Every entry in this file is a machine-learned estimate of what the listed functional would return, not a calculated or measured result. Some random noise has been added.

For an interstitial Mo atom at the Ge(110) face beneath a layer of Ru (hcp) (remark: an idealized interface), the estimated r2SCAN bulk-to-interface segregation energy is -3.8 eV.
Estimated r2SCAN segregation energy (energy change on moving the dopant from inside the semiconductor to its most stable interface site) for the Sc interstitial at the buried interface of Zr2Si (relaxed from COD 2310931)-covered Si(111) (remark: an idealized interface): -1.6 eV.
The estimated r2SCAN functional places the interfacial segregation energy (energy at the preferred interface site, taking the semiconductor interior as zero) for a single Ga atom replacing Si at an interface site in the IrSi/SiGe(110) stack (remark: an idealized interface) at -0.4 eV.
What does estimated r2SCAN give for the segregation energy of an interface between Mo3Ge and SiGe(110) containing Mg on a host lattice site (remark: an idealized interface)? -1.92 eV.
We report the estimated r2SCAN bulk-to-interface transfer energy (dopant energy at the best interface site minus that in the semiconductor) for the Al_Ge substitutional defect placed at the LaCu2-on-Ge(110) interface (remark: an idealized interface) as about -0.42 eV.
